ML-DFT (r2SCAN) gives Mg2AlNbN4 (Pmn2_1, orthorhombic) (evaluated at temperature T = 300 K) a monoisotopic lattice thermal conductivity of 51 W/(m K).
ML-r2SCAN+U+rVV10 predicts that Ta21Cu5O53 (Pmmn, orthorhombic) (evaluated at temperature T = 300 K) has a monoisotopic lattice thermal conductivity of 2.46 W/(m K).
ML-DFT (r2SCAN) gives Y4HoGaO9 (Fddd) a mean κ_lat at room temperature with no phonon–isotope scattering (r2SCAN phonon BTE) of 5.9 W/(m K).
ML-r2SCAN+rVV10 gives InGaAlN3 (Imm2) (at 300 K) a monoisotopic lattice thermal conductivity of 78 W/(m K).